Estimated by a model fitted to DFT

{"compound": "Sr(111)/anti-anatase-structured Mo₂N(101) interface", "method": "surrogate r²SCAN+rVV10", "remark": "this method has passed no lab check, and failed one on pairs that react", "work of separation [J/m²]": 2.48}
{"compound": "BaAgP(0001)/MgB₄(100) interface", "method": "surrogate r²SCAN+rVV10", "work of separation [J/m²]": 1.31}
{"compound": "NbAs₂(20-1)/Ni₃Sn₄(20-1) interface", "method": "surrogate r²SCAN+rVV10", "work of separation [J/m²]": 1.98}
{"compound": "NdPdBi(110)/PbTe(110) interface", "method": "surrogate r²SCAN+rVV10", "work of separation [J/m²]": 1.41}